Formula & Method & Remark & Conduction band offset E$_c$(In$_{0.3125}$Al$_{0.6875}$P) − E$_c$(In$_{0.6875}$Ga$_{0.3125}$As$_{0.1875}$P$_{0.8125}$) [eV] \\
\hline
In0.6875Ga0.3125As0.1875P0.8125/In0.3125Al0.6875P on GaAs0.875P0.125(001) & ML-HSE06 + SOC & this method failed a lab check & 0.1 \\